Estimates for ideal, clean interfaces

According to ML-estimated r2SCAN+rVV10, an orthorhombic HfTe₅(010)/bcc Nb(110) junction has a work of separation of 1.78 J/m².
According to ML-estimated r2SCAN+rVV10, a rhombohedral InF₃(101̄4)/monoclinic TaON(100) junction has a work of separation of 2.13 J/m².
At the ML-estimated r2SCAN+rVV10 level, a bcc Cr(100)/NaCl-type NdTe(100) junction shows a work of separation of 1.5 J/m².
According to ML-estimated r2SCAN+rVV10, P-4m2 AlInAs2(112) [zincblende (110)] on Fd-3m ZnAl2O4(110) has a work of separation of 1.47 J/m².
According to ML-estimated r2SCAN+rVV10, a tetragonal V₃B₂(110)/tetragonal HfH₂(101) junction has a work of separation of 3.63 J/m².
According to ML-estimated r2SCAN+rVV10, a cubic YPt₃(100)/cubic PtAl(110) junction has a work of separation of 3.92 J/m².
According to ML-estimated r2SCAN+rVV10, Fd-3m PrMg2(111) on Pm-3m Sc3InN(111) has a work of separation of 2.28 J/m².
According to ML-estimated r2SCAN+rVV10, P6/mmm VB2(10-11) on P63/mmc Be(10-10) has a work of separation of 3.1 J/m².
At the ML-estimated r2SCAN+rVV10 level, a tetragonal BaMoO₄(101)/olivine-type BeAl₂O₄(100) junction shows a work of separation of 1.32 J/m².
According to ML-estimated r2SCAN+rVV10, a tetragonal Hf₂Si(001)/NaCl-type LiH(100) junction (remark: this method failed a lab check: work of separation) has a work of separation of 1.4 J/m².
At the ML-estimated r2SCAN+rVV10 level, the interface between Pt₃Sn(111) and Mg-terminated KMgF₃(001) (remark: this method failed a lab check: a work of adhesion's change between two substrates) shows a work of separation of 0.5 J/m².
According to ML-estimated r2SCAN+rVV10, the interface between Fe(110) and AlPO₄(101̄2) (remark: this method failed a lab check: a work of adhesion's change between two substrates) has a work of separation of 1.43 J/m².
According to ML-estimated r2SCAN+rVV10, a face-centered cubic Ag(110)/tetragonal MnPd(001) junction has a work of separation of 2.52 J/m².
According to ML-estimated r2SCAN+rVV10, RuAl(110) on ZrSiO4(101) (zircon structure) (remark: this method failed a lab check: a work of adhesion's change between two substrates) has a work of separation of 1.36 J/m².
At the ML-estimated r2SCAN+rVV10 level, a tetragonal TaP(001)/AuCu3-type TmIn₃(100) junction shows a work of separation of 4.07 J/m².
According to ML-estimated r2SCAN+rVV10, a γ′-Cu₃Al(100)/hexagonal LaZn₅(112̄1) junction has a work of separation of 2.74 J/m².